Learned estimates of DFT results for materials that may not exist:

C14H18INO2 (P-1); ML-r2SCAN+rVV10 shifted to the HSE06 gap; optical anisotropy Δn in the long-wavelength limit 0.237
C13H13Cl2NO (P21); ML-r2SCAN+rVV10 shifted to the HSE06 gap; optical anisotropy Δn in the long-wavelength limit 0.191